Surrogate-model predictions

wurtzite GaN (P63mc), Ca on Ga's site next to Ta on Ga's site by estimated HSE06 => complex binding energy (positive = bound) for Ca_Ga[-1] + Ta_Ga[+2] ⇌ (Ca_Ga-Ta_Ga)[+1] 1.17 eV
α-quartz SiO2 (P3_221, trigonal), nearest-neighbor Ag_Si–P_Si pair by ML-predicted HSE06 => complex binding energy (positive = bound) for Ag_Si[0] + P_Si[+1] ⇌ (Ag_Si-P_Si)[+1] 0.92 eV
diamond cubic Si (Fd-3m), interstitial Co next to interstitial H by ML-HSE06 => complex binding energy (positive = bound) for neutral defects 1.71 eV
zinc-blende Si0.5Ge0.5, nearest-neighbor Li_Ge–Cr_i pair, ordered alloy by surrogate HSE06 => complex binding energy (positive = bound) for Li_Ge[-1] + Cr_i[+1] ⇌ (Li_Ge-Cr_i)[0] 1.97 eV
diamond-cubic Ge (Fd-3m, cubic), nearest-neighbor Au_Ge–S_Ge pair by ML-predicted HSE06 (remark: shallow levels aren't counted) => donor level (0/+1) below Ec 0.56 eV
bixbyite In2O3 (Ia-3), Nb on In's site next to Te on O's site by estimated HSE06 => complex binding energy (positive = bound) for Nb_In[+2] + Te_O[+4] ⇌ (Nb_In-Te_O)[+6] -1.76 eV
rutile GeO2, nearest-neighbor K_Ge–Sr_Ge pair by ML-predicted HSE06 => complex binding energy (positive = bound) for K_Ge[-2] + Sr_Ge[-2] ⇌ (K_Ge-Sr_Ge)[-4] -0.24 eV
2H-WSe2 (P6_3/mmc, hexagonal), nearest-neighbor Ba_W–v_W pair by ML-predicted HSE06 (remark: shallow levels aren't counted) => donor level (0/+1) above Ev 0.06 eV
zinc-blende GaP (F-43m), Ge on Ga's site next to Si on Ga's site by estimated HSE06 => complex binding energy (positive = bound) for Ge_Ga[+1] + Si_Ga[+1] ⇌ (Ge_Ga-Si_Ga)[+2] -0.33 eV
monoclinic HfO2, nearest-neighbor Cr_i–O_i pair by surrogate HSE06 => complex binding energy (positive = bound) for Fermi level at the host's own trapped hole's level -1.17 eV
w-AlN, nearest-neighbor Fe_Al–Zr_Al pair by ML-predicted HSE06 (remark: shallow levels aren't counted) => acceptor level (-1/0) above Ev 4.84 eV
β-Ga2O3 (C2/m), Y on Ga's site next to interstitial Cu by estimated HSE06 (remark: shallow levels aren't counted) => double donor level (+1/+2) below Ec 2.34 eV
hexagonal La2O3, S_i diffusion, net charge 0 by ML-predicted HSE06 => migration barrier 0.94 eV
romarchite (SnO), nearest-neighbor N_O–Y_Sn pair by ML-HSE06 => complex binding energy (positive = bound) for N_O[-1] + Y_Sn[+1] ⇌ (N_O-Y_Sn)[0] 0.33 eV
corundum (Al2O3), nearest-neighbor Si_O–Fe_i pair by ML-estimated HSE06 => complex binding energy (positive = bound) for Si_O[0] + Fe_i[+1] ⇌ (Si_O-Fe_i)[+1] 2.07 eV
3C-SiC (F-43m, cubic), nearest-neighbor Al_Si–Cu_C pair by ML-predicted HSE06 => complex binding energy (positive = bound) for Al_Si[-1] + Cu_C[0] ⇌ (Al_Si-Cu_C)[-1] 0.63 eV
rock-salt ZrN, v_Zr-mediated Sr_Zr diffusion by surrogate r²SCAN => migration barrier 3.79 eV
monoclinic ZrO2, nearest-neighbor Y_Zr–Zr_O pair by surrogate HSE06 => complex binding energy (positive = bound) for neutral defects 3.93 eV
zinc-blende BN, nearest-neighbor Cl_N–Li_i pair by surrogate HSE06 (remark: shallow levels aren't counted) => transition level (-1/+1) above Ev 5.72 eV
2H-MoS2, nearest-neighbor Ta_Mo–F_i pair by surrogate HSE06 => complex binding energy (positive = bound) for EF at the VBM 0.05 eV
rhombohedral LiTaO3, Lu_i diffusion, triply positive by estimated r²SCAN => migration barrier 3.22 eV
diamond (C), nearest-neighbor P_C–N_i pair by ML-HSE06 => complex binding energy (positive = bound) for EF at the VBM -0.98 eV
rock-salt TaC, v_C-mediated Ga_C diffusion by surrogate r²SCAN => migration barrier 4.26 eV
InGaZnO4 (P2/m, monoclinic), nearest-neighbor Sn_Zn–Ti_In pair, ordered alloy by ML-HSE06 => complex binding energy (positive = bound) for EF at the VBM -0.47 eV
cubic ZnTe, nearest-neighbor In_Zn–Ti_Zn pair by ML-estimated HSE06 => complex binding energy (positive = bound) for In_Zn[+1] + Ti_Zn[0] ⇌ (In_Zn-Ti_Zn)[+1] 0.14 eV
HfZrO4 (Pc), Al on Zr's site next to W on Hf's site, an ordered alloy by estimated HSE06 (remark: shallow levels aren't counted) => acceptor level (-1/0) above Ev 3.74 eV
anatase (TiO2), nearest-neighbor Cl_O–F_O pair by ML-estimated HSE06 => complex binding energy (positive = bound) for Cl_O[+7] + F_O[+1] ⇌ (Cl_O-F_O)[+8] -0.52 eV
2H-WS2 (P6_3/mmc, hexagonal), nearest-neighbor Mo_W–Na_W pair by surrogate HSE06 => complex binding energy (positive = bound) for Mo_W[0] + Na_W[-1] ⇌ (Mo_W-Na_W)[-1] 0.09 eV
cubic Y2O3 (Ia-3), vacancy of O next to interstitial Cu by ML-HSE06 => complex binding energy (positive = bound) for v_O[0] + Cu_i[-1] ⇌ (v_O-Cu_i)[-1] 0.95 eV
zircon-type HfSiO4, nearest-neighbor Ge_Si–La_Hf pair by ML-predicted HSE06 (remark: shallow levels aren't counted) => transition level (-3/-1) above Ev 6.11 eV
rhombohedral LaAlO3 (R-3c, rhombohedral), nearest-neighbor Sr_La–Zn_Al pair by ML-estimated HSE06 (remark: shallow levels aren't counted) => double acceptor level (-2/-1) above Ev 0.84 eV
MgO (Fm-3m), Sc on Mg's site next to interstitial Cu by surrogate HSE06 => complex binding energy (positive = bound) for Sc_Mg[+1] + Cu_i[-1] ⇌ (Sc_Mg-Cu_i)[0] 1.12 eV